Estimated by a model fitted to DFT

3C-CSi, Cd_{i} migration, charge state +2 / ML-DFT (r2SCAN) / migration barrier: 1.81 eV
bixbyite In2O3, complex formed by the Na interstitial and the Fe interstitial / ML-hybrid DFT (HSE06) / binding energy (positive if they attract) (Fe_i(+1) + Na_i(+1) → Fe_i–Na_i(+2)): -0.25 eV